Ca2GeO4 (Fddd), interstitial O / ML-HSE06 (remark: further charges may be stable) / trap level E_t − E_v (+1/0): 1.03 eV
Li₃TaO₄ (No. 44), substitutional Cl impurity at the O site / ML-r2SCAN with HSE06 band edges (remark: further charges may be stable) / trap level E_t − E_v (+1/0): 4.64 eV
SrSiN₂ (No. 33), interstitial N / ML-HSE06 (remark: further charges may be stable) / trap level E_t − E_v (+1/0): 0.76 eV
NaTcO₄ (No. 88), H interstitial / ML-HSE06 (remark: further charges may be stable) / trap level E_t − E_v (+1/0): 2.86 eV
MgZn₄O₅ (No. 156), H interstitial / ML-r2SCAN with HSE06 band edges (remark: further charges may be stable) / trap level E_t − E_v (+1/0): 2.68 eV
BeP₂ (No. 98), vacancy on the P sublattice / ML-HSE06 (remark: further charges may be stable) / trap level E_t − E_v (+1/0): 0.95 eV
Ba₃W₂O₉ (No. 15), H interstitial / ML-r2SCAN with HSE06 band edges (remark: further charges may be stable) / trap level E_t − E_v (+1/0): 3.74 eV
YGa₃N₄ (No. 9), N-on-Ga antisite defect / ML-HSE06 (remark: further charges may be stable) / trap level E_t − E_v (+1/0): 1.47 eV
Bi2Al4O9 (Pbam), Te on O's site / ML-r2SCAN with HSE06 band edges (remark: further charges may be stable) / trap level E_t − E_v (+1/0): 2.03 eV
GeSi₇ (No. 215), substitutional Sb impurity at the Ge site / ML-HSE06 (remark: further charges may be stable) / trap level E_t − E_v (+1/0): 0.94 eV
SrSnO₃ (No. 221), interstitial Sn / ML-r2SCAN with HSE06 band edges (remark: further charges may be stable) / trap level E_t − E_v (+1/0): 3.22 eV
Zr₂Zn₇SiO₁₃ (No. 6), substitutional Co impurity at the Zn site / ML-HSE06 (remark: further charges may be stable) / trap level E_t − E_v (+1/0): 1.21 eV
NaLaGa₄S₈ (No. 70), substitutional Al impurity at the Ga site / ML-HSE06 (remark: further charges may be stable) / trap level E_t − E_v (+1/0): 0.16 eV
Lu(OH)₂Br (No. 11), Br-on-H antisite defect / ML-HSE06 (remark: further charges may be stable) / trap level E_t − E_v (+1/0): 1.54 eV
ScCuSe₂ (No. 62), substitutional B impurity at the Cu site / ML-r2SCAN with HSE06 band edges (remark: further charges may be stable) / trap level E_t − E_v (+1/0): 0.87 eV
Ag2ScInO4 (P-3m1), S on O's site / ML-HSE06 (remark: further charges may be stable) / trap level E_t − E_v (+1/0): 0.14 eV
Gd₂HfS₅ (No. 62), substitutional Mn impurity at the Hf site / ML-HSE06 (remark: further charges may be stable) / trap level E_t − E_v (+1/0): 0.01 eV
Al₈Te₂P₆S (No. 12), interstitial P / ML-HSE06 (remark: further charges may be stable) / trap level E_t − E_v (+1/0): 0.80 eV
Y₃ScO₆ (No. 206), substitutional Zr impurity at the Sc site / ML-HSE06 (remark: further charges may be stable) / trap level E_t − E_v (+1/0): 4.70 eV
Ba(OH)Br (No. 62), vacancy on the Br sublattice / ML-r2SCAN+rVV10 with HSE06 band edges (remark: further charges may be stable) / trap level E_t − E_v (+1/0): 4.62 eV
NaPbB₅O₉ (No. 14), substitutional Ca impurity at the O site / ML-r2SCAN with HSE06 band edges (remark: further charges may be stable) / trap level E_t − E_v (+1/0): 3.97 eV
K₂Be₅As₄ (No. 63), As-on-K antisite defect / ML-DD-RSH-CAM (remark: further charges may be stable) / trap level E_t − E_v (+1/0): 0.30 eV
Ba2MgSb2 (Cmc21), Sb vacancy / ML-DD-RSH-CAM (remark: further charges may be stable) / trap level E_t − E_v (+1/0): 1.29 eV
YAgSe2 (P212121), Br on Se's site / ML-HSE06 (remark: further charges may be stable) / trap level E_t − E_v (+1/0): 2.01 eV